Machine-learning estimates, not calculations

With ML-r2SCAN+rVV10, we obtain for LaRh2(110) on a Nb3Te(110) substrate an interface separation energy of 5.3 J/m².